Rough figures, taken from calculations and perturbed at random.

Method: approximate r²SCAN+rVV10 with HSE06 band edges; property: valence-band offset (InGaSb2 minus CaF2); structure: P-4m2 InGaSb2(100) [zincblende (110)] on Fm-3m CaF2(110); value: 5.98 eV.
Question: For a Si_{Zr}-F_{i} pair in monoclinic ZrO2 (remark: Si_Zr–F_i can rearrange into a lower defect; the host may rearrange around Si_Zr–F_i(+2); F_i(+1) can rearrange into a lower defect; F_i can rearrange into a lower defect), what is the association energy (Si_{Zr}^{•} + F_{i}^{•} -> (Si_{Zr}-F_{i})^{••}, positive = bound) in approximate DFT-r2SCAN? Answer: about -0.21 eV.
System: the InAlSb (In content 18.75%)–AlGaSb (Al content 93.75%) heterointerface on a (001) GaSb substrate; functional: approximate HSE06 with spin–orbit coupling; valence-band offset (In0.1875Al0.8125Sb minus Al0.9375Ga0.0625Sb): -0.08 eV.
Question: For vacancy-mediated Ti diffusion on the Ga sublattice in zinc-blende GaAs (doubly negative), what is the migration energy (E_m) for three-dimensional transport in approximate DFT-r2SCAN? Answer: 2.14 eV.
The approximate DFT-HSE06 number for the relative energy when substituting for Si in the first Si atomic layer (main interface site = 0) of a substitutional B impurity (Ge or Si site) at the Si0.75Ge0.25-on-Si(001) interface (1.69·10¹⁴ at./cm²) (remark: the alloy is an ordered stand-in) is about 0.0 eV.
Approximate DFT-r2SCAN | In in place of Ge or Si at the interface of Ge on Si(110) (1.59×10¹⁴ per cm²) | dopant segregation energy (interface minus Si bulk) | -0.36 eV
The short answer is that the approximate DFT-HSE06 metastable (−/0) level relative to the valence band maximum for a N_{i}-O_{i} pair in 4H-SiC (P63mc) (remark: N_i–O_i can rearrange into a lower defect) is about 1.1 eV.
In the case of vacancy-mediated As diffusion on the N sublattice in wurtzite GaN (singly positive), the migration energy (E_m) for three-dimensional transport from approximate DFT-r2SCAN is 4.07 eV.
Our approximate DFT-HSE06 estimate of the (−/+) level's depth below the conduction band minimum for a B_{C}-O_{i} pair in 4H-SiC is 1.51 eV.
If you need the association energy (Fermi energy at mid-gap, positive = bound) for a Nb_{Hf}-Si_{Hf} pair in monoclinic HfO2 (P21/c), approximate DFT-HSE06 gives about 0.58 eV.
Within approximate DFT-r2SCAN, the formation energy of a vacancy for vacancy-mediated Cu diffusion on the W sublattice in bcc W comes to about 3.77 eV.
As for S migration by the interstitial mechanism in MgO (Fm-3m, rock-salt, charge 0), the migration energy (E_m) for three-dimensional transport with approximate DFT-HSE06 comes out at 1.14 eV.
Next is Au interstitial migration in 4H-SiC (singly negative), where approximate DFT-r2SCAN puts the activation barrier for 3D migration (upper bound) at about 2.1 eV.
The approximate DFT-HSE06 data give the association energy (neutral defects, positive = bound) for a Nb_{Sn}-Zn_{Sn} pair in rutile SnO2 as about 2.98 eV.
Using approximate DFT-HSE06, we find that the impurity energy in bulk Si0.5Ge0.5 relative to bulk germanium for substitutional Mg on Ge or Si sites at the Si0.5Ge0.5/Ge(001) interface (1.55·10¹⁴ at./cm²) (remark: the alloy is an ordered stand-in) is 0.32 eV.
